Estimates, from a fitted model

ML-estimated average volume per atom [Å^3]:
Sn₃FeGe₅C₈Se₇, 21.0
NaPH₄NO₃F, 9.74
SiH16C4Cl4P2O2, 12.69
Ni5InAs, 12.94
CrGe₂, 14.39
FeNaK₂O₃, 16.25
Ti₃ZrBaO₉, 12.83
P₃K₂Ge₂O₁₆, 13.44
RbNb2AsSe10, 27.0
Sc1.96Yb0.04CdSe4, 25.0
La₃Cs₃Si₅O₁₆, 16.62
AuGd₆Pr₄NaO₁₇, 14.56
ErTaSiO₆, 11.94
PtSrF₆ (space group R3̄, No. 148), 14.87
MoNi₂SeO₇, 12.18
TaHoCa₃C₃O₁₃, 12.20
Nd₃SiS₆F, 21.1
V₂SbP, 15.85
Nd₂FeBaS₅, 23.2
MgTiSc, 21.5
GaVN₂, 9.53
CoNd₂B₁₀, 10.08
Sr2LuGaCu2O7, 12.86
Cu4Cl0.7Br0.3O6F, 13.02
Sr3EuNbSnO9, 13.76
Au5F6, 16.43
BiH₆ClO₄, 11.26
Co5RuSi, 11.46
Ga₅Y, 19.17
MnYPO, 15.94
BeLaBO4, 10.83
LuSi3Bi2BrN8, 15.09